Formula, Space group, Case, Functional, Remark, Result
P63/mmc InGaO3(11-20) on P63/mmc WS2(0001), -, -, ML-r2SCAN+rVV10, this method failed a lab check, work of separation per unit area 0.47 J/m^2
Ba4Ca4Ti7CN16, No. 2, -, ML-r²SCAN, -, conduction-band effective mass 2.17 m_0
CsTlV2O6, No. 15, "(1 0 -2)-oriented surface, from the bulk band edges", ML-r²SCAN, -, ionization potential (IP) 6.49 eV
amorphous Sn52Ti27In21 oxide, -, -, ML-r2SCAN+rVV10, a learned potential made the glass, formation energy per atom (E_form) -2.19 eV atom⁻¹
Sc3Sn4Sb3O20, No. 35, -, ML-r²SCAN, -, formation enthalpy -2.29 eV atom⁻¹
"P6_3/mmc AlTi4N3(0001)/P6_3/mmc Ti2AlC(0001) junction, fit 2", -, -, ML-r2SCAN+rVV10, this method failed a lab check, work of separation per unit area 5.11 J/m^2
GePo, P213, (210) surface, ML-r2SCAN+rVV10, -, ionization potential (IP) 4.61 eV
Mg4AuGa3, No. 123, -, ML-r²SCAN, -, estimated energy band gap 0.00 eV
amorphous Hf87Zn13 oxide, -, -, ML-r2SCAN with HSE06's shift, a learned potential made the glass; this method failed a lab check, estimated optical gap E_opt from Tauc extrapolation 5.33 eV
InHgAsO4, Pnma, (100) surface, ML-r²SCAN, -, ionization potential (IP) 6.73 eV
LaScMgZn, P4mm, (110) surface, ML-r²SCAN, -, WF 3.40 eV
"NaSb0.5Ta0.5O3/SrZrO3 interface, strained to KTaO3 (001)", -, -, an ML model of a dielectric-dependent hybrid with spin–orbit coupling, this method failed a lab check, valence band step from SrZrO3 to NaTa0.5Sb0.5O3 -0.05 eV
Si0.54Hf0.46OxNy glass (N/(N+O) = 0.51), -, -, ML-r2SCAN+rVV10, a learned potential made the glass, density 6.27 g/cm³
CdGa2O4, No. 62, "(1 0 0)-oriented surface, from the bulk band edges", ML-HSE06, -, ionization potential (IP) 6.79 eV
"Bi0.5La0.5GaO3/SrTi0.25Zr0.75O3 interface, strained to NdScO3 (001)", -, -, an ML model of a dielectric-dependent hybrid with spin–orbit coupling, this method failed a lab check, valence band step from SrZr0.75Ti0.25O3 to La0.5Bi0.5GaO3 0.85 eV
Ca2Al2Te2S3, No. 164, -, ML-r2SCAN+rVV10, -, conduction-band effective mass 0.50 m_0
B9Co82Si5Zr4 glass, -, -, ML-r²SCAN, a learned potential made the glass; the modulus is about 15% above a fully relaxed glass's, Young's modulus 160 GPa
film of ScRu on N-terminated diamond(111), -, -, ML-r2SCAN with HSE06 band edges, this method failed a lab check, n-type SBH 1.97 eV
a-SiO2/a-HfO2 heterostructure with a ternary oxide interlayer of 75 cation% W and 25 cation% Ba, -, -, ML-r²SCAN, a learned potential made the glass; this method failed a lab check; the HfO2 is largely crystalline, Vth shift -0.631 V
Si0.61Ta0.29Hf0.1OxNy glass (N/(N+O) = 0.38), -, -, ML-r2SCAN with HSE06's shift, a learned potential made the glass; this method failed a lab check, estimated optical gap E_opt from Tauc extrapolation 3.69 eV
Ti2IrGa3, No. 123, -, ML-r²SCAN, -, bulk modulus B0 153 GPa
Tm2Cu(SO4)2(WO3)2, No. 8, T = 300 K, ML-r²SCAN, -, lattice contribution to thermal conductivity in the isotopically pure limit 1.82 W/m-K
Zn2Sc2O5, No. 160, (11-20)-oriented surface, ML-r²SCAN, -, E_surf 1.18 J/m^2
ordered Bi2TeSe0.5S1.5, No. 14, -, ML-r²SCAN, -, bulk modulus B0 23.6 GPa
Co3Cr3Te2O16, Cm, "neutral Te vacancy, Te-rich", ML-r2SCAN+U, -, defect formation enthalpy ΔHf 6.70 eV
TmRh2Si, No. 62, (1 0 0)-oriented surface, ML-r²SCAN, -, WF 3.13 eV
BaZnOTe, No. 12, T = 300 K, ML-r²SCAN, -, lattice contribution to thermal conductivity in the isotopically pure limit 2.40 W/m-K
KIO4, No. 88, -, ML-HSE06, -, clamped-ion dielectric permittivity ε(∞) 2.53
SrTm2O4, No. 63, (1 3 0)-oriented surface, ML-r²SCAN, 4f levels left out, ionization potential (IP) 4.34 eV
Mo2In2N, No. 194, (0001)-oriented surface, ML-RPBE, -, energy of nitrogen adsorption with the revised Perdew–Burke–Ernzerhof (RPBE) functional 0.93 eV
P4_2/mnm MgF2(110)/I4_1/amd In2S3(001) stack, -, -, ML-r2SCAN+rVV10 with HSE06 band edges, -, valence band step from In2S3 to MgF2 -4.67 eV
P-31m CaSb2O6(10-11)/F-43m InP(110) stack, -, -, ML-r2SCAN+rVV10 with HSE06 band edges, -, valence band step from InP to CaSb2O6 -3.03 eV